# Neural-network predictions for known or invented materials (not calculations)

| crystal | symmetry | system | theory | remark | result |
|---|---|---|---|---|---|
| hexagonal PbTiO$_{3}$ | P6$_{3}$mc, hexagonal | Ti vacancy defect, in the growth that favours it most | ML-r2SCAN with HSE06 band edges | further charges may be stable | formation energy with Fermi level in mid gap 0.68 eV |
| triclinic Mn$_{3}$Si$_{4}$O$_{12}$ | P$\bar{1}$, triclinic | interstitial Mn, in the growth that favours it most | ML-r2SCAN with HSE06 band edges | further charges may be stable | formation energy with Fermi level in mid gap 1.86 eV |
| tetragonal AuAlN$_{2}$ | I$\bar{4}$2d, tetragonal | W interstitial, in the growth that favours it most | ML-r2SCAN with HSE06 band edges | further charges may be stable | formation energy with Fermi level in mid gap 5.44 eV |
| rhombohedral CaY$_{2}$ZrO$_{6}$ | R3, rhombohedral | substitutional Mn on the Zr site, in the growth that favours it most | ML-r2SCAN with HSE06 band edges | further charges may be stable | formation energy with Fermi level in mid gap 0.86 eV |
| orthorhombic Mg$_{2}$CdSeS$_{2}$ | Cmc2$_{1}$, orthorhombic | H interstitial | an ML model of the study of a defect (r2SCAN+rVV10, against HSE06's band edges) | further charges may be stable | defect's formation energy in mid-gap, under the growth that favours it 1.64 eV |
| monoclinic In$_{3}$AsP$_{2}$ | Cc, monoclinic | As vacancy defect, in the growth that favours it most | ML-r2SCAN+rVV10 with HSE06 band edges | further charges may be stable | formation energy with Fermi level in mid gap 1.95 eV |
| monoclinic BaP$_{3}$ | C2/m, monoclinic | H interstitial, in the growth that favours it most | ML-r2SCAN+rVV10 with HSE06 band edges | further charges may be stable | formation energy with Fermi level in mid gap 1.06 eV |
| monoclinic C$_{9}$H$_{4}$Cl$_{6}$O$_{4}$ | P2$_{1}$, monoclinic | H vacancy defect, in the growth that favours it most | ML-r2SCAN with HSE06 band edges | further charges may be stable | formation energy with Fermi level in mid gap 1.52 eV |